{"formula": "HfC(110)/Pt(001) interface", "xc": "ML-r²SCAN+rVV10", "remark": "this method failed a lab check", "work of separation [J m-2]": 5.10}